The following values are all machine-learning estimates of the named functional's results, rather than calculations or measurements. Some random noise has been added.

At the ML-estimated r2SCAN meta-GGA level, the segregation energy (negative when the best interface site is more stable than a site inside the semiconductor) for the YGa6/Si(111) heterointerface hosting the vanadium interstitial (remark: an idealized interface) is -1.32 eV.
For the energy of segregation (dopant at the optimal interface site minus dopant in the semiconductor) for tellurium at a site normally held by Si at the buried interface of Hf5Ge3 (Mn5Si3 type)-covered Si(001) (remark: an idealized interface), the ML-estimated r2SCAN meta-GGA value is -2.0 eV.
Method: ML-estimated r2SCAN meta-GGA; property: bulk-to-interface segregation energy; structure: La on Si(001) with selenium on the Si sublattice at the interface (remark: an idealized interface); value: -3.0 eV.
Note on tellurium on a host lattice site at the plane of contact between a-Al2Ti2O7 and Si(001) (remark: an idealized interface; a learned potential made the glass): interfacial segregation energy with ML-estimated r2SCAN meta-GGA is -1.1 eV.
In this work, the segregation energy (negative when the best interface site is more stable than a site inside the semiconductor) for PdCoO2 (delafossite) on Si(111) with substitutional magnesium on the Si site at the interface (remark: an idealized interface) at the ML-estimated r2SCAN meta-GGA level is -2.66 eV.
In this work, the segregation energy per atom (most stable interface position minus a position inside the semiconductor) for ErBi on Si(110) with a single lithium interstitial at the interface (remark: an idealized interface) at the ML-estimated r2SCAN meta-GGA level is about -0.4 eV.
The ML-estimated r2SCAN meta-GGA value of the dopant segregation energy (best interface site relative to the semiconductor interior, negative if the interface is preferred) for an interstitial sodium atom placed at the Pd-on-SiGe(110) interface (remark: an idealized interface) is about -2.12 eV.
